| Formula | Space group | Theory | Result |
|---|---|---|---|
| NaCaHgAlS4 | Pc | ML-r²SCAN | clamped-ion permittivity ε∞ computed with the r2SCAN functional 4.52 |
| 1L-Bi2Te3 on a Pb(110) electrode | - | ML-r2SCAN+rVV10 | unrelaxed W_sep 0.45 J/m2 |